interface between RuAl (110) and CeO2 (110) by ML-r2SCAN+rVV10 with HSE06 band edges -> Schottky barrier Φ_n 0.7 eV
interface between Be (0001) and CaO (001) by ML-r2SCAN+rVV10 with HSE06 band edges -> Schottky barrier Φ_n 3.7 eV
interface between Sn (100) and rutile-structured GeO2 (100) by ML-r2SCAN+rVV10 with HSE06 band edges -> Schottky barrier Φ_n -0.3 eV
interface between Pd (111) and LiCl (110) by ML-r2SCAN+rVV10 with HSE06 band edges -> Schottky barrier Φ_n 4.3 eV
interface between Cd (0001) and YF3 (010) by ML-r2SCAN+rVV10 with HSE06 band edges -> Schottky barrier Φ_n 3.4 eV
interface between Fe (110) and SrHfO3 (001) by ML-r2SCAN+rVV10 with HSE06 band edges -> Schottky barrier Φ_n 1.6 eV
interface between Pt (001) and TiO2-terminated BaTiO3 (001) by ML-r2SCAN+rVV10 with HSE06 band edges -> Schottky barrier Φ_n 0.5 eV
interface between Sb (0001) and Y2SiO5 (−111) by ML-r2SCAN+rVV10 with HSE06 band edges -> Schottky barrier Φ_n 3.5 eV
interface between Pt (111) and rutile-structured TiO2 (101) by ML-r2SCAN+rVV10 with HSE06 band edges -> Schottky barrier Φ_n 0.9 eV
interface between Pd (001) and YPO4 (100) by ML-r2SCAN+rVV10 with HSE06 band edges -> Schottky barrier Φ_n 4.2 eV
interface between Cu (111) and LaScO3 (001) by ML-r2SCAN+rVV10 with HSE06 band edges -> Schottky barrier Φ_n 2.5 eV
W(110) on GaN(11−20) (wurtzite structure) by ML-r2SCAN+rVV10 with HSE06 band edges -> Schottky barrier Φ_n 1.0 eV
interface between W (110) and BaO-terminated BaZrO3 (001) by ML-r2SCAN+rVV10 with HSE06 band edges -> Schottky barrier Φ_n 0.9 eV
interface between Pt (001) and CaF2 (110) by ML-r2SCAN+rVV10 with HSE06 band edges -> Schottky barrier Φ_n 5.4 eV
interface between Re (0001) and K-terminated KMgF3 (001) by ML-r2SCAN+rVV10 with HSE06 band edges -> Schottky barrier Φ_n 5.8 eV
interface between Cr (110) and PbWO4 (101) by ML-r2SCAN+rVV10 with HSE06 band edges -> Schottky barrier Φ_n 1.3 eV
interface between Bi (0001) and polar orthorhombic hafnia-structured ZrO2 (210) by ML-r2SCAN+rVV10 with HSE06 band edges -> Schottky barrier Φ_n 2.2 eV
interface between Na (110) and Zr-terminated SrZrO3 (101) by ML-r2SCAN+rVV10 with HSE06 band edges -> Schottky barrier Φ_n 0.5 eV
interface between Nb (110) and La2SiO5 (100) by ML-r2SCAN+rVV10 with HSE06 band edges -> Schottky barrier Φ_n 1.8 eV
interface between Al3Sc (111) and SrMoO4 (001) by ML-r2SCAN+rVV10 with HSE06 band edges -> Schottky barrier Φ_n 0.6 eV
CoAl(110) on Nb2O5(111) (B-type pentoxide structure) by ML-r2SCAN+rVV10 with HSE06 band edges -> Schottky barrier Φ_n 0.4 eV
interface between Bi (0001) and MgGa2O4 (001) by ML-r2SCAN+rVV10 with HSE06 band edges -> Schottky barrier Φ_n 1.6 eV
AgMg(110) on ZrO2(−111) (baddeleyite structure) by ML-r2SCAN+rVV10 with HSE06 band edges -> Schottky barrier Φ_n 1.0 eV
Cu(111) on LiTaO3(11−20) (lithium niobate structure) by ML-r2SCAN+rVV10 with HSE06 band edges -> Schottky barrier Φ_n 1.3 eV